Estimates, from a fitted model

Columns: ML-estimated thermal conductivity κ [W m⁻¹ K⁻¹]; ML-estimated shear modulus μ [GPa]; ML-estimated formation energy [eV/at.]; ML-estimated volume per atom [Å³]; ML-estimated hardness [GPa]
Ga2S5, 2.31 18.8 -0.63 22.1 2.34
TlAg4Ga5S10, 0.59 19.9 -0.65 21.9 2.18
LaSbTe0.2Se1.8O, 1.04 23.7 -1.77 24.4 1.86
HfSiNi, 7.5 107 -0.90 14.60 9.6
ErGe4LuO14YYb, 3.20 61 -2.91 13.15 9.7
AlS, 11.6 21.3 -1.22 20.9 2.46
Ba0.27Cd0.73Se, 0.92 17.8 -1.13 28.7 1.26
K2ZrTeO6, 6.4 99 -2.36 13.11 8.1